At the ML-r2SCAN level, scheelite-type samarium arsenate shows an A$_{U}$ of 0.31. According to ML-r2SCAN, tetragonal Ac-Co-Al compound Ac$_{3}$Co$_{2}$Al$_{6}$ (P-4m2) has a min(E$_{non}$-FM) − E$_{FM}$ of -16 meV per magnetic atom. According to ML-r2SCAN, La3PO3 (C2/m) has a vibrational Helmholtz energy A$_{vib}$ at 200 K of 22.9 meV per atom. At the ML-r2SCAN+rVV10 level, SrIrAs (Cm) shows a density of states at the Fermi energy including spin-orbit interaction of 0.312 per eV per atom.